Surrogate-model predictions

Within ML-r²SCAN+rVV10, the Sc$_{2}$C(10$\bar{1}$0) [P$\bar{3}$m1]/VTc(111) [Pm$\bar{3}$m] interface is found to have a work of separation of 3.3 J m-2. the NdGa$_{2}$(0001) [P6/mmm]/KBiS$_{2}$(11$\bar{2}$0) [R$\bar{3}$m] interface was studied in ML-r²SCAN+rVV10 (remark: this method failed a lab check: work of separation), where its work of separation equals 1.9 J m-2. Within ML-r²SCAN+rVV10, the TiS$_{2}$(0001) [P$\bar{3}$m1]/Sc$_{2}$O$_{2}$S(0001) [P6$_{3}$/mmc] interface is found to have a work of separation of 0.5 J m-2. Within ML-r²SCAN+rVV10, Cmcm NiB(111) on Fm-3m ScAs(100) is found to have a work of separation of 1.5 J m-2. Within ML-r²SCAN+rVV10, the NiAl(110) [Pm$\bar{3}$m]/TaON(100) [P2$_{1}$/c] interface (remark: this method failed a lab check: work of separation) is found to have a work of separation of 1.3 J m-2. Within ML-r²SCAN+rVV10, the PtAl(111) [P2$_{1}$3]/PdSe(100) [P4$_{2}$/mbc] interface (remark: this method failed a lab check: work of separation) is found to have a work of separation of 2.3 J m-2. Within ML-r²SCAN+rVV10, the Cr$_{3}$C(001) [Pnma]/BiVO$_{4}$(110) [C2/c] interface (remark: this method failed a lab check: work of separation) is found to have a work of separation of 2.1 J m-2. the Fe$_{3}$O$_{4}$(100) [Fd$\bar{3}$m]/LaRh(010) [Cmcm] interface was studied in ML-r²SCAN+rVV10, where its work of separation equals 2.2 J m-2. Within ML-r²SCAN+rVV10, the Pd(111)/Ta-terminated tungsten carbide-structured TaN(0001) interface (remark: this method has passed no lab check, and failed one on pairs that react) is found to have a work of separation of 5.7 J m-2. the Ni$_{2}$B(110) [I4/mcm]/Pd$_{2}$Si(11$\bar{2}$1) [P$\bar{6}$2m] interface was studied in ML-r²SCAN+rVV10, where its work of separation equals 3.8 J m-2. Within ML-r²SCAN+rVV10, the La(001)/baddeleyite-structured HfO$_{2}$(001) interface (remark: this method failed a lab check: a work of adhesion's change between two substrates) is found to have a work of separation of 2.2 J m-2. Within ML-r²SCAN+rVV10, Cmcm SnSe(010) on Pnma BaCu2Se2(100) is found to have a work of separation of 0.7 J m-2.